Output of a DFT surrogate for possibly hypothetical materials (not first-principles results):

N on the O site in rhombohedral HgCdO2 in No. 166 was studied in ML-r²SCAN with HSE06 band edges (remark: further charges may be stable), where its (0/−1) defect level above the top of the valence band equals 1.62 eV.